A (100)-oriented surface of InMg$_{2}$Zn [No. 123] was studied in an ML model of the study of adsorption in HSE06 (starting from r²SCAN's structures), where its HSE06 ΔE$_{ads}$(H) equals -0.08 eV. AsPSr$_{2}$Zn [No. 36] was studied in ML-HSE06, where its electronic contribution to the dielectric constant equals 8.3. Within ML-r²SCAN+rVV10 with HSE06 band edges, a substitutional Co impurity at the Be site ($\mathrm{Co_{Be}}$) in BeCdTe$_{2}$ [No. 156] (remark: further charges may be stable) is found to have a (0/-) defect level above the top of the valence band of 1.20 eV. GdI$_{31}$Sb$_{6}$Tl$_{9}$ [No. 164] was studied in ML-r²SCAN+rVV10, where its bulk modulus B$_{0}$ equals 14.6 GPa. Within ML-r2SCAN, Ba$_{8}$Fe$_{3}$N$_{8}$ [No. 12] is found to have a bulk resistivity at room temperature of 213 micro-ohm cm. S$_{6}$SiZn$_{4}$ [No. 9] was studied in ML-LDA, where its ΔE$_{f}$ equals -0.81 eV per atom. Within ML-r2SCAN, amorphous W$_{52}$N$_{48}$ (remark: a learned potential made the glass) is found to have a material density of 14.16 g/cm³. amorphous Si57Al43 oxynitride with 50% N was studied in ML-r²SCAN+rVV10 (remark: a learned potential made the glass), where its E equals 181 GPa.